{"formula": "indium gallium copper sulfide (In2Ga3Cu5S10)", "sg": "P21, No. 4", "xc": "ML-r2SCAN", "C33 [GPa]": 128}
{"formula": "ErCo2B2C", "sg": "I4/mmm", "xc": "ML-r2SCAN", "C33 [GPa]": 321}
{"formula": "Ba4H4F2CuCl8O6", "sg": "P21/c", "xc": "ML-r2SCAN+rVV10", "C33 [GPa]": 58}
{"formula": "Ag8Mn intermetallic", "sg": "I4/mmm, No. 139", "xc": "ML-r2SCAN", "C33 [GPa]": 120}
{"formula": "niobium iron germanide (Nb7Fe19Ge19)", "sg": "P4/nmm, No. 129", "xc": "ML-r2SCAN", "C33 [GPa]": 269}
{"formula": "Ta5Ti3Sb2O5", "sg": "Cm, No. 8", "xc": "ML-r2SCAN", "C33 [GPa]": 220}
{"formula": "lanthanum zinc iron silicide (La4ZnFe3Si4)", "sg": "Imma, No. 74", "xc": "ML-r2SCAN", "C33 [GPa]": 100}
{"formula": "Sr2CaEuTe2Se2", "sg": "P21, No. 4", "xc": "ML-r2SCAN+rVV10", "C33 [GPa]": 71}
{"formula": "Er2Fe3Co3NiB2Mo", "sg": "Cmmm, No. 65", "xc": "ML-r2SCAN", "C33 [GPa]": 282}
{"formula": "chromium manganese gallium carbide (Cr2MnGaC)", "sg": "P31, No. 144", "xc": "ML-r2SCAN", "C33 [GPa]": 244}
{"formula": "yttrium aluminum silicide (Y4AlSi4)", "sg": "C2/m, No. 12", "xc": "ML-r2SCAN", "C33 [GPa]": 184}
{"formula": "Y2RhPdSi4", "sg": "Amm2", "xc": "ML-r2SCAN", "C33 [GPa]": 201}
{"formula": "LaCu4 intermetallic", "sg": "P1, No. 1", "xc": "ML-r2SCAN", "C33 [GPa]": 130}
{"formula": "Li4La8Mg16Ag3Pt", "sg": "Amm2, No. 38", "xc": "ML-r2SCAN", "C33 [GPa]": 65}
{"formula": "TaAu4 intermetallic", "sg": "I4/mmm, No. 139", "xc": "ML-r2SCAN", "C33 [GPa]": 197}
{"formula": "barium radium gallium fluoride (BaRaGa2F10)", "sg": "Cm, No. 8", "xc": "ML-r2SCAN", "C33 [GPa]": 90}